Output of a DFT surrogate for materials that may not exist (not first-principles results)

monoclinic MgNb₂O₆ [C2/c, no. 15], Oᵢ
functional: ML-HSE06
remark: further charges may be stable
(0/+) CTL above the VBM: 1.58 eV